Machine-learning estimates, not calculations

Formula  Functional  Remark  Result
P3̄1m Ta₂N(0001) on P6₃/mmc Os(0001)  ML-r²SCAN+rVV10  -  work of separation per unit area 6.47 J m-2
R-3m LiPb(01-12) on P-3m1 La2O2Se(0001)  ML-r²SCAN+rVV10  this method failed a lab check: work of separation  work of separation per unit area 0.8 J m-2
P6/mmm HfB₂(112̄0) on P4/nmm SrTiN₂(001)  ML-r²SCAN+rVV10  this method failed a lab check: work of separation  work of separation per unit area 1.35 J m-2
Pm3̄m TiRu(100) on I4̄ Ni₃P(100)  ML-r²SCAN+rVV10  -  work of separation per unit area 5.15 J m-2
Im3̄m Mo(100) on R3̄m RbLaS₂(0001)  ML-r²SCAN+rVV10  this method failed a lab check: work of separation  work of separation per unit area 0.22 J m-2
Pmmn RuB2(001) on Fm-3m Al(100)  ML-r²SCAN+rVV10  -  work of separation per unit area 3.93 J m-2
I4/mmm TaNi₂(112) on Fm3̄m KCl(100)  ML-r²SCAN+rVV10  this method failed a lab check: work of separation  work of separation per unit area 1.25 J m-2
Fddd SrN₆(011) on Cmcm AgCuS(110)  ML-r²SCAN+rVV10  -  work of separation per unit area 0.42 J m-2
Fm3̄m Ir(100) on R3m NiS(022̄1)  ML-r²SCAN+rVV10  -  work of separation per unit area 3.21 J m-2
R3̄c Ga₂O₃(101̄1) on R3̄m AgInO₂(112̄0)  ML-r²SCAN+rVV10  -  work of separation per unit area 1.3 J m-2
Im3̄m Fe(100) on P3̄m1 SrMg₂As₂(101̄1)  ML-r²SCAN+rVV10  this method failed a lab check: work of separation  work of separation per unit area 1.25 J m-2
Ag(111)/baryte-structured BaSO₄(100)  ML-r²SCAN+rVV10  this method failed a lab check: a work of adhesion's change between two substrates  interface separation energy 0.42 J m-2
P4/mmm PdHg(110) on P6₃/mmc PtSn(101̄0)  ML-r²SCAN+rVV10  -  work of separation per unit area 1.65 J m-2
I4/mmm Gd2BiO2(001) on P41212 MgAs4(100)  ML-r²SCAN+rVV10  this method failed a lab check: work of separation  work of separation per unit area 1.89 J m-2
Pm3̄m LaCd(100) on P4/mmm CuAu(110)  ML-r²SCAN+rVV10  -  work of separation per unit area 2.72 J m-2
P6₃/mmc AuSn(0001) on F4̄3m GaN(110)  ML-r²SCAN+rVV10  this method failed a lab check: work of separation  work of separation per unit area 1.3 J m-2
Fm3̄m ScB₁₂(110) on P3₁21 Te(101̄0)  ML-r²SCAN+rVV10  this method failed a lab check: work of separation  work of separation per unit area 1.77 J m-2
Cmcm YGe(001) on C2/m Ta₂Te₃(201̄)  ML-r²SCAN+rVV10  -  work of separation per unit area 0.88 J m-2
P6̄2m SrAs(101̄0) on Fddd InOF(101)  ML-r²SCAN+rVV10  -  work of separation per unit area 1.96 J m-2
R32 Ni₃Se₂(101̄1) on Pnma FeB(210)  ML-r²SCAN+rVV10  -  work of separation per unit area 1.92 J m-2
R3̄m Bi(0001) on Pbcn W₂C(010)  ML-r²SCAN+rVV10  -  work of separation per unit area 1.92 J m-2
NiAl(110)/tugarinovite-structured MoO₂(1̄01)  ML-r²SCAN+rVV10  this method has passed no lab check, and failed one on pairs that react  interface separation energy 1.79 J m-2
P6₃/mcm Hf₅Si₃(101̄0) on F4̄3m YPtSb(110)  ML-r²SCAN+rVV10  this method failed a lab check: work of separation  work of separation per unit area 2.88 J m-2
Pmmn RuB₂(110) on Fm3̄m KI(110)  ML-r²SCAN+rVV10  this method failed a lab check: work of separation  work of separation per unit area 0.59 J m-2
R3̄m GeSb₂Te₄(0001) on P6̄m2 GaSe(0001)  ML-r²SCAN+rVV10  -  work of separation per unit area 0.21 J m-2
Pmmn Cu₃Ge(100) on Pm3̄m Ti₃AlC(111)  ML-r²SCAN+rVV10  -  work of separation per unit area 3.39 J m-2
P42/mnm TaO2(101) on P41212 SiO2(101)  ML-r²SCAN+rVV10  this method failed a lab check: work of separation  work of separation per unit area 2.75 J m-2
P63/mmc Mg(10-10) on Pnma Sr2Ge(100)  ML-r²SCAN+rVV10  this method failed a lab check: work of separation  work of separation per unit area 0.9 J m-2
Pm-3m RuAl(110) on Pnnm CaCl2(110)  ML-r²SCAN+rVV10  this method failed a lab check: work of separation  work of separation per unit area 0.47 J m-2
Os(0001) on La-ended La2SiO5(010) (X1 oxyorthosilicate structure)  ML-r²SCAN+rVV10  this method failed a lab check: a work of adhesion's change between two substrates  interface separation energy 1.1 J m-2
Fm-3m Na2Te(110) on Fm-3m Cs2SnCl6(110)  ML-r²SCAN+rVV10  -  work of separation per unit area 0.24 J m-2
Fd-3m C(110) on F-43m SiC(110)  ML-r²SCAN+rVV10  -  work of separation per unit area 4.12 J m-2